formula; space group; system; method; remark; E_form (EF at midgap) [eV]
CuAgY2O4; C2/m; Ag_{i}, at the defect's most favorable μ limit; ML-r2SCAN with HSE06 band edges; further charges may be stable; 1.61